Task: estimate the ML-r2SCAN+rVV10 result for Si₀.₇₇Mg₀.₂₃O₀.₃₆₄N₀.₉₃₇ glass (remark: a learned potential made the glass).
Answer: density 2.92 g/cc

Q: What does ML-r2SCAN+rVV10 give for (Sc₂O₃)₀.₆₂(Al₂O₃)₀.₂₄(Li₂O)₀.₁₄ glass (remark: a learned potential made the glass)?
A: The density is 3.50 g/cc.

Q: What does ML-r2SCAN+rVV10 give for Sb₆Se₂₆S₆₈ glass (remark: a learned potential made the glass)?
A: The density is 2.87 g/cc.

Task: estimate the ML-r2SCAN+rVV10 result for Hf₀.₉₄Al₀.₀₆O₀.₀₆₇N₁.₂₆₉ glass (remark: a learned potential made the glass).
Answer: density 10.24 g/cc

Q: What does ML-r²SCAN give for amorphous Fe85B12Co3 (remark: a learned potential made the glass)?
A: The density is 7.51 g/cc.

Task: estimate the ML-r2SCAN+rVV10 result for (SiO₂)₀.₈₇₆(Nb₂O₅)₀.₀₆₇(P₂O₅)₀.₀₅₆ glass (remark: a learned potential made the glass).
Answer: density 2.48 g/cc

Task: estimate the ML-r2SCAN+rVV10 result for (Al₂O₃)₀.₄₆(SiO₂)₀.₃₈(CaO)₀.₁₆₁ glass (remark: a learned potential made the glass).
Answer: density 2.85 g/cc

Task: estimate the ML-r2SCAN+rVV10 result for amorphous Si91Na9 oxide (remark: a learned potential made the glass).
Answer: density 2.25 g/cc

Task: estimate the ML-r2SCAN+rVV10 result for amorphous In2O3/Ga2O3/Al2O3-doped SnO2 (11.6 mol% In2O3, 5.5 mol% Ga2O3 and 4.9 mol% Al2O3) (remark: a learned potential made the glass).
Answer: density 6.37 g/cc

Task: estimate the ML-r2SCAN+rVV10 result for amorphous Hf71Zr18P11 oxide (remark: a learned potential made the glass).
Answer: density 7.88 g/cc

Q: What does ML-r2SCAN+rVV10 give for (P₂O₅)₀.₆₈₈(La₂O₃)₀.₁₁(SiO₂)₀.₁₆₅(Ta₂O₅)₀.₀₃₇ glass (remark: a learned potential made the glass)?
A: The density is 3.11 g/cc.

Q: What does ML-r2SCAN+rVV10 give for (Al₂O₃)₀.₄₈₈(MgO)₀.₄₂₅(Nb₂O₅)₀.₀₈₇ glass (remark: a learned potential made the glass)?
A: The density is 3.39 g/cc.

Task: estimate the ML-r2SCAN+rVV10 result for (La₂O₃)₀.₄₀₈(ZrO₂)₀.₂₆₈(SrO)₀.₂₅₄(TiO₂)₀.₀₇ glass (remark: a learned potential made the glass).
Answer: density 5.67 g/cc

Task: estimate the ML-r2SCAN+rVV10 result for amorphous As38Sb18In16Te28 (remark: a learned potential made the glass).
Answer: density 5.74 g/cc

Task: estimate the ML-r2SCAN+rVV10 result for amorphous Sr59Zr24Al17 oxynitride with 38% N (remark: a learned potential made the glass).
Answer: density 4.46 g/cc

Q: What does ML-r2SCAN+rVV10 give for (SiO₂)₀.₅₈(ZnO)₀.₄₂ glass (remark: a learned potential made the glass)?
A: The density is 3.28 g/cc.

Q: What does ML-r2SCAN+rVV10 give for (Ga₂O₃)₀.₂₈₅(In₂O₃)₀.₂₅₄(ZnO)₀.₂₇₇(SnO₂)₀.₁₈₅ glass (remark: a learned potential made the glass)?
A: The density is 6.10 g/cc.

Q: What does ML-r²SCAN give for amorphous Fe51B31Hf18 (remark: a learned potential made the glass)?
A: The density is 9.32 g/cc.

Q: What does ML-r2SCAN+rVV10 give for (Ta₂O₅)₀.₅₁₅(TiO₂)₀.₄₈₅ glass (remark: a learned potential made the glass)?
A: The density is 6.63 g/cc.

Task: estimate the ML-r²SCAN result for W₈₅Hf₇Ni₃Si₅ glass (remark: a learned potential made the glass).
Answer: density 16.65 g/cc

Q: What does ML-r2SCAN+rVV10 give for Zr₃₅As₃₄Se₃₁ glass (remark: a learned potential made the glass)?
A: The density is 5.53 g/cc.

Q: What does ML-r2SCAN+rVV10 give for B₀.₅₂Si₀.₃Mg₀.₁₈O₁.₁₃₅N₀.₂₈₄ glass (remark: a learned potential made the glass)?
A: The density is 2.28 g/cc.

Task: estimate the ML-r2SCAN+rVV10 result for Sn₃₆Ge₃₄Sb₃₀ glass (remark: a learned potential made the glass).
Answer: density 6.06 g/cc

Task: estimate the ML-r²SCAN result for amorphous Co52Fe33Zr8Si7 (remark: a learned potential made the glass).
Answer: density 7.93 g/cc